formula & symmetry & system & theory & remark & result \\
\hline
Ag6 Ge4 O1 P12 Si6 & I-43m & - & ML-r2SCAN & - & bulk modulus 81 GPa \\
Ba2CaWO6(001) [I4/m]/Cu2CdSiS4(110) [Pmn2_1] interface & - & - & ML-r2SCAN+rVV10 with HSE06 band edges & - & valence offset (film less substrate) -1.72 eV \\
C1 Se48 Si23 & C2 & - & ML-GW (G0W0 from HSE06) & - & estimated band gap 3.26 eV \\
Pb2 Rh2 S15 Sn4 Zr1 & Pnma & - & ML-HSEsol & - & estimated band gap 1.42 eV \\
Al2 Sc9 Si1 & P4/mmm & - & ML-r2SCAN & - & shear modulus 45.5 GPa \\
LiF2 & C2/c & (100) surface, from the bulk band edges & ML-HSE06 & - & ionization potential 10.41 eV \\
crystalline Hf3Ta/a-HfSiO4 & - & - & ML-r2SCAN & a learned potential made the glass; this method failed a lab check & effective work function 3.95 eV \\
Cu2RhF6 & Pnnm & - & ML-r2SCAN & without LO-TO splitting & top optical phonon 520 cm⁻¹ \\
Cu2 Hf3 Mg1 & P4mm & - & ML-r2SCAN & - & estimated band gap 0.00 eV \\
AgInSe2 & I-42d & In on Se's site & ML-r2SCAN with HSE06 band edges & further charges may be stable & transition level above valence band (+1/0) 0.78 eV \\
Ir3Ru/a-HfO2 & - & - & ML-r2SCAN & a learned potential made the glass; this method failed a lab check & effective work function 4.66 eV \\
VFeOs2 & Fm-3m & - & ML-r2SCAN & - & estimated band gap 0.00 eV \\